Note: every value here is a machine-learned estimate of the named method's result; none was calculated or measured. Some random noise has been added.

Method: ML-DFT (r2SCAN); property: segregation energy per dopant atom; structure: the HfC (rock salt)/SiGe(001) heterointerface hosting Be at a site normally held by Si (remark: an idealized interface); value: -1.3 eV.
For the C_{Ge}-W_{Ge} associate in diamond-cubic germanium, we find the ML-hybrid DFT (HSE06) binding energy (positive if they attract) (between neutral defects) to be 0.9 eV.
The ML-hybrid DFT (HSE06) prediction for the stepwise interstitial binding energy of Ni at an interstitial site held at the SnV complex in diamond-cubic Ge (Fd-3m) (remark: all defects neutral) is 2.6 eV.
With the ML-DFT (r2SCAN) functional, the interfacial segregation energy for the Li_i defect at the plane of contact between Hf<sub>5</sub>Si<sub>3</sub> (Mn5Si3 type) and Si(111) (remark: an idealized interface) works out to -0.15 eV.
Estimated dopant segregation energy (positive if the dopant prefers the semiconductor interior to every interface site) for the Al_Si substitutional defect at an interface site in the Yb/SiGe(001) stack (remark: an idealized interface) (ML-DFT (r2SCAN)): -0.7 eV.
Here the binding energy (positive if they attract) (between neutral defects) for Fe on Si's site next to interstitial vanadium in zinc-blende SiGe (F-43m, an ordered alloy) is given by ML-hybrid DFT (HSE06) as about 2.67 eV.
Our ML-hybrid DFT (HSE06) estimate of the pair binding energy (neutral pair from neutral constituents, energy cost of separating the pair) for a tantalum–chromium defect pair (Ta<sub>Ge</sub>–Cr<sub>i</sub>) in Ge is 2.0 eV.
Estimated interfacial segregation energy for an extra Ta atom between lattice sites at the plane of contact between amorphous HfO<sub>1.22</sub>N<sub>0.52</sub> and SiGe(001) (remark: an idealized interface; a learned potential made the glass) (ML-DFT (r2SCAN)): -2.89 eV.
Q: What is the ML-DFT (r2SCAN) work of separation (relaxed, with the impurity staying on whichever surface gives the lower energy) for Tl(0001) deposited over 3.4 atoms of Cl per square nanometre on W<sub>2</sub>C(111) (remark: not checked against measurements)? A: about 0.51 J/m2.
This section concerns the C interstitial at the buried interface of amorphous Al<sub>0.6</sub>Si<sub>0.4</sub>O<sub>1.7</sub>-covered Si(001) (remark: an idealized interface; a learned potential made the glass), whose segregation energy in ML-DFT (r2SCAN) is about -1.6 eV.
System: the TiN(001)/WC-terminated W<sub>2</sub>C(110) boundary decorated with O at a dose of 7.5e14 cm^-2 (remark: not checked against measurements); functional: ML-DFT (r2SCAN); relaxed separation work (lower of the values for leaving the impurity on the film or on the substrate): 1.06 J/m2.
In this work, the binding energy (positive if they attract) (between neutral defects) for Cl on O's site next to interstitial Au in MgO (Fm-3m) at the ML-hybrid DFT (HSE06) level is 2.2 eV.
For the binding energy (cost of moving the two defects far apart, all species neutral) of Fe on the W sublattice and a single S vacancy side by side in 1L WS<sub>2</sub>, ML-hybrid DFT (HSE06) yields 1.7 eV.
For Au(111) bonded to Ti-terminated Ti<sub>2</sub>SC(0001) with F at a dose of 1.1e15 cm^-2 in between (remark: not checked against measurements), we find the ML-DFT (r2SCAN) work of separation (relaxed separated slabs minus the joined interface, per unit area, with the impurity on its preferred side) to be 0.11 J/m2.
Within ML-hybrid DFT (HSE06), the association energy (energy released on pairing) for neutral pair from neutral constituents for aluminum at an interstitial site complexed with gold at an interstitial site in zinc-blende Si$_{0.5}$Ge$_{0.5}$ (#216, modeled as an ordered alloy) comes to 1.59 eV.
